Surrogate-model predictions

P-6m2 LiPd(0001) on Fm-3m LaSe(100) by surrogate r²SCAN+rVV10 → work of separation 2.32 J/m²
Co2MnSi (110)/Hf2Si (001) junction by surrogate r²SCAN+rVV10 → work of separation 4.12 J/m²
SiTe2 (01-11)/CdTe (110) junction by surrogate r²SCAN+rVV10 (remark: this method failed a lab check: work of separation) → work of separation 0.18 J/m²
Cu2MgSiSe4 (010)/Ag2ZnSiS4 (010) junction by surrogate r²SCAN+rVV10 → work of separation 0.73 J/m²
PtCoO2 (01-12)/ZnGa2O4 (110) junction by surrogate r²SCAN+rVV10 (remark: this method failed a lab check: work of separation) → work of separation 1.39 J/m²
ScPd3 (111)/CoGa (110) junction by surrogate r²SCAN+rVV10 → work of separation 3.33 J/m²
BaAg5 (11-21)/Nb3Ge (100) junction by surrogate r²SCAN+rVV10 → work of separation 2.32 J/m²
MoSi2 (001)/Ga3PO7 (11-20) junction by surrogate r²SCAN+rVV10 (remark: this method failed a lab check: work of separation) → work of separation 2.35 J/m²
Pt2Ge3 (100)/B6As (01-12) junction by surrogate r²SCAN+rVV10 (remark: this method failed a lab check: work of separation) → work of separation 2.63 J/m²
fcc Co (110)/Pt2Si (100) junction by surrogate r²SCAN+rVV10 → work of separation 3.4 J/m²
Co (0001)/orthorhombic perovskite-structured NaTaO3 (001) interface by surrogate r²SCAN+rVV10 (remark: this method failed a lab check: a work of adhesion's change between two substrates) → work of separation 1.27 J/m²
cubic La (100)/BaZrO3 (100) junction by surrogate r²SCAN+rVV10 (remark: this method failed a lab check: work of separation) → work of separation 1.96 J/m²
DyH2 (110)/Cu3Al (100) junction by surrogate r²SCAN+rVV10 → work of separation 1.85 J/m²
Pnma BaCeO3(001) on F-43m SiC(110) by surrogate r²SCAN+rVV10 → work of separation 2.32 J/m²
Ta2O5 (100)/TiO2 (110) (P4_2/mnm) junction by surrogate r²SCAN+rVV10 → work of separation 1.02 J/m²
Nb3Pt (100)/CaWO4 (001) junction by surrogate r²SCAN+rVV10 (remark: this method failed a lab check: work of separation) → work of separation 1.96 J/m²
Fm-3m TbAs(100) on P42/nmc ZrO2(001) by surrogate r²SCAN+rVV10 (remark: this method failed a lab check: work of separation) → work of separation 0.84 J/m²
Na (100)/Ta2B (001) junction by surrogate r²SCAN+rVV10 → work of separation 1.25 J/m²
I4/mcm Zr2Ni(110) on I4/mmm TaNi2(112) by surrogate r²SCAN+rVV10 → work of separation 4.74 J/m²
Mo (111)/ScN (100) junction by surrogate r²SCAN+rVV10 (remark: this method failed a lab check: work of separation) → work of separation 2.2 J/m²
YF3 (010)/Mg3Sb2 (10-11) junction by surrogate r²SCAN+rVV10 → work of separation 0.47 J/m²
CuAu (101)/orthorhombic perovskite-structured LaScO3 (010) interface by surrogate r²SCAN+rVV10 (remark: this method failed a lab check: a work of adhesion's change between two substrates) → work of separation 1.17 J/m²
cubic HfO2 (111)/B6P (10-11) junction by surrogate r²SCAN+rVV10 → work of separation 1.95 J/m²
YPO4 (100)/LuVO4 (100) junction by surrogate r²SCAN+rVV10 → work of separation 1.88 J/m²